These calculated values have been blurred a little, so none is exact.

Turning to a pair made of N on the S site and O on the S site (N_S–O_S) in molybdenite (molybdenum disulphide) (P63/mmc, no. 194) (remark: N_S–O_S(0) has its parts in two layers), the approximate DFT-HSE06 E_bind (neutral defects, positive if bound) amounts to about 0.0 eV.
Q: What is the approximate DFT-HSE06 E_bind (neutral defects, positive if bound) for a tin divacancy (V_Sn–V_Sn) in tetragonal tin monoxide (remark: the host may rearrange around v_Sn–v_Sn(-2))? A: 0.73 eV.
The table lists the approximate DFT-HSE06 E_bind (neutral defects, positive if bound) for a pair made of Y on the Zr site and an interstitial H atom (Y_Zr–H_i) in m-zirconium dioxide as 4.8 eV.
Going by approximate DFT-HSE06, the E_bind (neutral defects, positive if bound) for a pair made of a Zn antisite on the Ga site and a Ga monovacancy (Zn_Ga–V_Ga) in IGZO (InGaZnO4) (P2/m, no. 10, ordered alloy phase) (remark: the host may rearrange around Zn_Ga–v_Ga(0); the host may rearrange around v_Ga(0); v_Ga can rearrange into a lower defect) should be about 0.93 eV.
For a system consisting of a pair made of a B monovacancy and an interstitial H atom (V_B–H_i) in cubic boron arsenide, the approximate DFT-HSE06 E_bind (neutral defects, positive if bound) is 2.48 eV.
